Ba-Pd-Ca compound Ba$_{2}$PdCa (space group R3m) by ML-r2SCAN+rVV10 → permittivity at 633 nm (ε2) 7.7
Hf-Zr-Au-Ga compound HfZrAu$_{2}$Ga$_{2}$ (space group P-6m2) by ML-r²SCAN → permittivity at 633 nm (ε2) 24.0
Mg-Zn-In compound Mg$_{2}$ZnIn$_{8}$ (space group P4/mmm) by ML-r²SCAN → permittivity at 633 nm (ε2) 19.0
ZrAl3C3 (space group P63/mmc) by ML-r²SCAN → permittivity at 633 nm (ε2) 4.2